MgMoTeO6 bilayer by ML-r2SCAN+rVV10 (remark: this method failed a lab check) -> ideal work of separation 0.513 J/m²
CrAs2S7 bilayer by ML-r2SCAN+rVV10 (remark: this method failed a lab check) -> ideal work of separation 0.240 J/m²
bilayer AlGeSe3 by ML-r2SCAN+rVV10 (remark: this method failed a lab check) -> ideal work of separation 0.249 J/m²
CaB2N2H10 bilayer by ML-r2SCAN+rVV10 (remark: this method failed a lab check) -> ideal work of separation 0.277 J/m²
bilayer GeTe2 by ML-r2SCAN+rVV10 (remark: this method failed a lab check) -> ideal work of separation 0.334 J/m²
Ti2SbTe2 bilayer by ML-r2SCAN+rVV10 (remark: this method failed a lab check) -> ideal work of separation 0.382 J/m²
stack of two P monolayers by ML-r2SCAN+rVV10 (remark: this method failed a lab check) -> ideal work of separation 0.374 J/m²
Sr3Co2O5Br2 bilayer by ML-r2SCAN+rVV10 (remark: this method failed a lab check) -> ideal work of separation 0.315 J/m²
bilayer CoSe by ML-r2SCAN+rVV10 (remark: this method failed a lab check) -> ideal work of separation 0.380 J/m²
NaSnAsO3F(OH) bilayer by ML-r2SCAN+rVV10 (remark: this method failed a lab check) -> ideal work of separation 0.538 J/m²
YBiTe3 bilayer by ML-r2SCAN+rVV10 (remark: this method failed a lab check) -> ideal work of separation 0.272 J/m²
CuSe2Cl bilayer by ML-r2SCAN+rVV10 (remark: this method failed a lab check) -> ideal work of separation 0.284 J/m²
NbRuTe4 bilayer by ML-r2SCAN+rVV10 (remark: this method failed a lab check) -> ideal work of separation 0.372 J/m²
PbF4 bilayer by ML-r2SCAN+rVV10 (remark: this method failed a lab check) -> ideal work of separation 0.437 J/m²
GaSiTe3 bilayer by ML-r2SCAN+rVV10 (remark: this method failed a lab check) -> ideal work of separation 0.271 J/m²
NbPdTe5 bilayer by ML-r2SCAN+rVV10 (remark: this method failed a lab check) -> ideal work of separation 0.357 J/m²
ThTe2 bilayer by ML-r2SCAN+rVV10 (remark: this method failed a lab check) -> ideal work of separation 0.255 J/m²
AlTi2O4(OH) bilayer by ML-r2SCAN+rVV10 (remark: this method failed a lab check) -> ideal work of separation 0.541 J/m²
bilayer CuI by ML-r2SCAN+rVV10 (remark: this method failed a lab check) -> ideal work of separation 0.255 J/m²
bilayer As2S3 (space group 2) by ML-r2SCAN+rVV10 (remark: this method failed a lab check) -> ideal work of separation 0.261 J/m²
bilayer AgGaP2Se6 by ML-r2SCAN+rVV10 (remark: this method failed a lab check) -> ideal work of separation 0.266 J/m²
GeTe bilayer by ML-r2SCAN+rVV10 (remark: this method failed a lab check) -> ideal work of separation 0.343 J/m²
LiC2N2H2S2Cl bilayer by ML-r2SCAN+rVV10 (remark: this method failed a lab check) -> ideal work of separation 0.290 J/m²